Estimated by a model fitted to DFT

Q: What does surrogate HSE06 give for a Cu–vacancy defect pair (Cu_Hf–V_O) in polar orthorhombic HfO2 [Pca2_1] (remark: shallow levels aren't counted)?
A: The transition level above valence band (-3/-4) is 5.76 eV.